Machine-learning estimates, not calculations

Co₂MnGa(100)/AlInP₂(001) [zincblende (100)] interface
functional: ML-estimated r2SCAN+rVV10
remark: this method failed a lab check: work of separation
work of interfacial separation: 2.3 J/m²

Re(0001) on a V-terminated V₃Si(001) (A15 type) substrate
functional: ML-estimated r2SCAN+rVV10
remark: this method has passed no lab check, and failed one on pairs that react
work of separation (WoS): 4.9 J/m²

V₅Si₃(101)/PbBr₂(001) interface
functional: ML-estimated r2SCAN+rVV10
remark: this method failed a lab check: work of separation
work of interfacial separation: 1.2 J/m²

P21/m HfTe3(001) on Pnma CuSbS2(001)
functional: ML-estimated r2SCAN+rVV10
remark: this method failed a lab check: work of separation
work of interfacial separation: 0.5 J/m²

InBi(001)/YB₁₂(100) interface
functional: ML-estimated r2SCAN+rVV10
work of interfacial separation: 1 J/m²

Cu(001) on a TiC(001) (rock salt type) substrate
functional: ML-estimated r2SCAN+rVV10
remark: this method has passed no lab check, and failed one on pairs that react
work of separation (WoS): 2.4 J/m²

Pnma TiSi(110) on Pm-3m CsPbF3(100)
functional: ML-estimated r2SCAN+rVV10
remark: this method failed a lab check: work of separation
work of interfacial separation: 1.2 J/m²

Co₂Si(101)/BeSiN₂(010) interface
functional: ML-estimated r2SCAN+rVV10
remark: this method failed a lab check: work of separation
work of interfacial separation: 2.7 J/m²

V₃Sb(100)/AlF₃(011̄2) interface
functional: ML-estimated r2SCAN+rVV10
remark: this method failed a lab check: work of separation
work of interfacial separation: 1.2 J/m²

BeSiN₂(010)/ZnGeN₂(100) interface
functional: ML-estimated r2SCAN+rVV10
work of interfacial separation: 2.2 J/m²

HgF₂(110)/CuGaSe₂(110) interface
functional: ML-estimated r2SCAN+rVV10
work of interfacial separation: 1.5 J/m²

Cu(111)/MnF₂(110) interface
functional: ML-estimated r2SCAN+rVV10
remark: this method failed a lab check: work of separation
work of interfacial separation: 0.6 J/m²